ML estimates for possibly hypothetical materials

Calculations on MnNb₂SnPt₂O₁₂(112̄0) surface (R3m, no. 160) with ML-r2SCAN yield an ionization energy of 6.23 eV.
Calculations on the (111) surface of Rb2PdBr6 (Fm-3m) with ML-r²SCAN+rVV10 yield a surface energy of 0.20 J/m².
With ML-r2SCAN, we obtain for CaGe3C12N3H (P-6) a shear modulus of 57 GPa.
Calculations on Rb3BrF2 (Immm) with ML-r2SCAN (remark: without LO-TO splitting) yield a highest zone-center phonon of 217 cm⁻¹.
Calculations on a-SiScAlTiOx (Si:Sc:Al:Ti = 46:25:22:7) with ML-r2SCAN (remark: a learned potential made the glass) yield an estimated gap with tail states of 3.49 eV.
Calculations on a ZrGa/ZnO (0001̄) Schottky contact with ML-r²SCAN with HSE06 band edges (remark: this method failed a lab check) yield an electron barrier of 0.03 eV.
With ML-r2SCAN, we obtain for the (211) surface of LiRa16Ag7Sc8O32 (I4/mmm) a surface energy of 0.92 J/m².
Calculations on the (0001) surface of RbBe2CrF8 (R-3) (from the bulk band edges) with ML-HSE06 yield an ionization energy of 8.10 eV.
Calculations on a BaSnO₃/BaGe₀.₇₅Sn₀.₂₅O₃ heterostructure, coherently strained to (001)-oriented Sr₀.₅Pb₀.₅Hf₀.₇₅Sn₀.₂₅O₃ with an ML model of a dielectric-dependent hybrid + SOC (remark: this method failed a lab check) yield a hole barrier from the first layer into the second of -0.63 eV.
Calculations on the neutral In vacancy in InGa₃As₄ (indium gallium arsenide) (P4̄3m, no. 215) (In-rich) with ML-r2SCAN yield a formation energy of 3.59 eV.
Calculations on Hf₂ZrGa₃ intermetallic (P6̄2c, no. 190) with ML-PBEsol + SOC yield a phonon-limited resistivity at 300 K of 58 μΩ cm.
With ML-r²SCAN+rVV10 with HSE06 band edges, we obtain for a Mn substitutional on In in Ag₂In₂Se₃S (C2, no. 5) (in the growth that favours it most) (remark: further charges may be stable) a formation energy with Fermi level in mid gap of 0.56 eV.
Calculations on an orthorhombic RbO (001)/tetragonal ZnSiAs₂ (101) stack with ML-r²SCAN+rVV10 (remark: this method failed a lab check) yield a work of separation of 0.35 J/m².
With ML-r2SCAN, we obtain for Al4C3 (R-3m) a mean lattice thermal conductivity with one isotope of each element at 300 K by the Boltzmann equation in r2SCAN of 29.9 W/(m K).
With ML-r²SCAN+rVV10 with HSE06 band edges, we obtain for Cmcm AgCuS(010) on P42/nmc HfO2(100) a valence offset (film less substrate) of 1.98 eV.
Calculations on BaSmNb₂O₃N₃(101̄0) surface (R32, no. 155) with ML-r2SCAN (remark: 4f levels left out) yield an ionization energy of 4.54 eV.
Calculations on the GaN–a-Be₀.₇Sn₀.₃O₁.₃ interface with ML-r²SCAN with hybrid band edges (remark: a learned potential made the glass; this method failed a lab check) yield an electron barrier of 0.39 eV.
Calculations on a-ZrPAlOx (Zr:P:Al = 48:39:13) with ML-r²SCAN+rVV10 (remark: a learned potential made the glass) yield a formation energy of -3.14 eV/atom.
Calculations on LiSr3Pd (P-1) with ML-r2SCAN yield a shear modulus of 8.3 GPa.
With ML-r²SCAN+rVV10, we obtain for Mo₂C (101) with a Pt (001) overlayer (remark: this method failed a lab check) a work of separation of 4.55 J/m².
Calculations on La6Al3Cu4HgPd2 (P4/mmm) with ML-r2SCAN yield a shear modulus of 22.3 GPa.
Calculations on a-Zr-Mg-O-N (cation ratio Zr:Mg = 71:29, N/(N+O) = 0.49) with ML-r²SCAN+rVV10 (remark: a learned potential made the glass) yield a Young's modulus of 141 GPa.
Calculations on the Si–a-Hf₀.₉Ca₀.₁O₁.₉ interface with ML-r²SCAN with hybrid band edges (remark: a learned potential made the glass; this method failed a lab check) yield an electron barrier of 1.61 eV.
Calculations on a Si-on-Se antisite defect in Ba₂SiSe₄ (P2₁/m, no. 11) with ML-HSE06 (remark: further charges may be stable) yield a transition level above valence band (0/-1) of 1.92 eV.